Output of a DFT surrogate for known or invented materials (not simulated directly).

* Mg2MnAu8 (space group Immm): ML-r2SCAN shear modulus 27.4 GPa